## amorphous Si27Sb16Te29Se28
ML-r2SCAN with HSE06's shift results
remark: a learned potential made the glass; this method failed a lab check
estimated optical band gap E_g from the Tauc plot: 1.35 eV

## amorphous Si81Sr19 oxynitride with 26% N
ML-r2SCAN with HSE06's shift results
remark: a learned potential made the glass; this method failed a lab check
estimated optical band gap E_g from the Tauc plot: 5.44 eV

## amorphous Zn43Sr23Mg17Cu17 oxide
ML-r2SCAN with HSE06's shift results
remark: a learned potential made the glass; this method failed a lab check
estimated optical band gap E_g from the Tauc plot: 3.00 eV

## amorphous SiCaON (27.6 at.% Si, 14.9 at.% Ca, 32.2 at.% O and 25.3 at.% N)
ML-r2SCAN with HSE06's shift results
remark: a learned potential made the glass; this method failed a lab check
estimated optical band gap E_g from the Tauc plot: 5.10 eV

## amorphous Ge50As17Te14Se19
ML-r2SCAN with HSE06's shift results
remark: a learned potential made the glass; this method failed a lab check
estimated optical band gap E_g from the Tauc plot: 0.48 eV

## amorphous Sc-Al-O (cation ratio Sc:Al = 54:46)
ML-r2SCAN with HSE06's shift results
remark: a learned potential made the glass; this method failed a lab check
estimated optical band gap E_g from the Tauc plot: 5.68 eV

## amorphous Se-As-Si (34 at.% As and 6 at.% Si, balance Se)
ML-r2SCAN with HSE06's shift results
remark: a learned potential made the glass; this method failed a lab check
estimated optical band gap E_g from the Tauc plot: 1.68 eV

## amorphous Si65Bi16B13Li6 oxide
ML-r2SCAN with HSE06's shift results
remark: a learned potential made the glass; this method failed a lab check
estimated optical band gap E_g from the Tauc plot: 5.00 eV